Surrogate-model predictions

When a nearest-neighbor pair of a Li atom at an interstitial site and a V_O vacancy in monoclinic HfO2 in P21/c is calculated with ML-estimated HSE06 (remark: shallow levels aren't counted), the ε(+1/0) above the valence band maximum is 4.76 eV.
When a nearest-neighbor pair of a Zr atom occupying an Al site and Se at an O site in α-Al2O3 is calculated with ML-HSE06 (remark: shallow levels aren't counted), the +3/+2 level relative to the VBM is 1.03 eV.
When the first-neighbour pair formed by a single Si atom replacing Ga and Na occupying one Ga site in wurtzite GaN in P63mc is calculated with surrogate HSE06 (remark: shallow levels aren't counted), the 0/-1 thermodynamic level (from VBM) is 0.8 eV.
We ran surrogate HSE06 on In on Zr's site next to N on O's site in monoclinic ZrO2 (remark: shallow levels aren't counted) and found that its transition level above valence band (+2/+1) is 1.82 eV.
We ran estimated HSE06 on an interstitial F atom paired with the Al-on-Ge substitution at nearest-neighbour distance in tetragonal GeO2 (remark: shallow levels aren't counted) and found that its thermodynamic 0/-1 level above the valence band is 1.03 eV.
We ran estimated HSE06 on the Cu_i-N_i complex in beta-Ga2O3 in C2/m (remark: shallow levels aren't counted) and found that its ε(+2/+1) referenced to the valence band edge is 1.89 eV.
When Si on Y's site next to interstitial Co in C-type Y2O3 is calculated with ML-estimated HSE06 (remark: shallow levels aren't counted), the thermodynamic charge transition level (+1/0) from the valence band is 4.33 eV.
We ran estimated HSE06 on Sc at a site normally held by Si with a single Cu interstitial as its nearest neighbour in 4H-SiC (remark: shallow levels aren't counted) and found that its (+1/0) level measured from the valence band maximum is 0.19 eV.
We ran surrogate HSE06 on Ag at a site normally held by Si and one In atom in place of a host Si atom on neighbouring sites in c-Si (remark: shallow levels aren't counted) and found that its +1/0 thermodynamic level (from VBM) is 0.17 eV.
When Ge on Ga's site next to P on Ga's site in crystalline InGaZnO4, with Ga and Zn ordered in rows is calculated with surrogate HSE06 (remark: shallow levels aren't counted), the +3/+1 thermodynamic level (from VBM) is 2.55 eV.
When the Si_Zn-Sn_Zn complex in zinc-blende ZnTe is calculated with ML-HSE06 (remark: shallow levels aren't counted), the E(+2/0) − E_VBM is 1.24 eV.